{"formula": "ZnZr14Mo", "sg": "Amm2", "xc": "ML-DFT (r2SCAN)", "predicted bandgap [eV]": 0.00}
{"formula": "BaPbCr2O5", "sg": "P4/mmm", "xc": "ML-r²SCAN+U", "predicted bandgap [eV]": 0.22}
{"formula": "PbAgI3", "sg": "R-3", "xc": "ML-r²SCAN+rVV10", "predicted bandgap [eV]": 2.52}
{"formula": "SrPtIrO6", "sg": "P312", "xc": "ML-DFT (r2SCAN)", "predicted bandgap [eV]": 0.49}